About these data: all values are estimated by a machine-learned model of the named method and are neither calculated nor measured. Some random noise has been added.

With exchange and correlation described by ML-predicted HSE06, the defect binding energy (pair and separate parts all uncharged, positive means bound) for a defect pair in monolayer MoTe2 with an adsorbed Ru atom next to an extra C atom on the monolayer is 0.30 eV.
Applied to the Bi(0001)/rhombohedral oxyfluoride-type YOF(0001) interface after the addition of B at an areal density of 10.7 nm^-2 (remark: not checked against measurements), ML-predicted r2SCAN gives the impurity-modified work of separation as 0.06 J/m2.
Here the binding energy (cost of moving the two defects far apart, all species neutral) for monolayer MoSe2 with one Co atom adsorbed on the sheet sitting right next to an adsorbed Ti atom is given by ML-predicted HSE06 as 2.5 eV.
Our ML-predicted HSE06 estimate of the pair dissociation energy (energy needed to split the neutral pair into isolated neutral defects) for the Ru interstitial paired with one Cd atom in place of a host Ge atom at nearest-neighbour distance in SiGe, ordered as zinc blende (the real alloy is random) is 1.80 eV.
For the interface between Ni(111) and N-ended ε-Fe2N-type Ta2N(11-21) containing N impurities at 7.8e14 cm⁻² (remark: not checked against measurements), we find the ML-predicted r2SCAN relaxed work of separation (cost per unit area of detaching the film, with the impurity on the more favourable face) to be about 1.52 J/m2.
What does ML-predicted r2SCAN give for the solute segregation energy (energy with the dopant at its preferred interface site less that with it in the semiconductor) of a single Mn interstitial at the junction of IrSi (MnP type) and SiGe(001) (remark: an idealized interface)? -1.4 eV.
This section concerns ZnTe with a single Au interstitial sitting right next to the Sb_Te substitutional defect, whose neutral-pair binding energy in ML-predicted HSE06 is 0.9 eV.
ML-predicted HSE06 association energy (energy released on pairing, with all species neutral) for an interstitial Ni atom paired with Sc at an interstitial site at nearest-neighbour distance in SiGe, ordered as zinc blende (the real alloy is random): 1.3 eV.
ML-predicted HSE06 predicts the complex binding energy (sum of the two neutral formation energies minus that of the neutral pair) for a pair of adjacent defects in SiGe (F-43m) comprising Pd occupying one Ge site and the In_Ge substitutional defect to be about 0.4 eV.
The pairing energy (isolated neutral defects minus neutral pair, positive if bound) that ML-predicted HSE06 assigns to SnO (P4/nmm) containing substitutional vanadium on the Sn site and one N atom in an interstitial position as nearest neighbours is 2.90 eV.
Using ML-predicted HSE06, we find that the interstitial detachment energy (cost of moving the added interstitial far from the cluster, all species neutral) for the complex formed when interstitial B joins a cluster of three S substituted next to a vacancy in germanium is 1.8 eV.
Based on ML-predicted r2SCAN, the segregation energy (dopant energy at the best interface site minus that inside the semiconductor) for an interface between Ni3B and SiGe(110) containing P occupying one Si site (remark: an idealized interface) is estimated at about -0.96 eV.
We consider one F atom in an interstitial position sitting between the Hf3Ge2 (U3Si2 type) film and the Si(001) surface (remark: an idealized interface), for which the ML-predicted r2SCAN interface segregation energy (referenced to the dopant inside the semiconductor, negative if the best interface site attracts it) is -1.80 eV.
[ML-predicted r2SCAN] The minimum segregation energy (interface minus semiconductor interior, at the most favourable site) for the N_i defect where Zr5Ge3 meets Si(110) (remark: an idealized interface) is -2.1 eV.
Our ML-predicted HSE06 estimate of the binding energy (cost of moving the two defects far apart, all species neutral) for an extra Ta atom on the monolayer next to an added Cr atom on top of the layer in monolayer MoSe2 is 2.0 eV.
What does ML-predicted HSE06 give for the neutral-pair binding energy of the nearest-neighbour pair of Ga substituting for W and the Si-on-W substitution in monolayer WSe2? 1.6 eV.
The ML-predicted r2SCAN result for the solute segregation energy (energy with the dopant at its preferred interface site less that with it in the semiconductor) of Ta at an interstitial site where TiB2 meets Si(111) (remark: an idealized interface) is -2.2 eV.
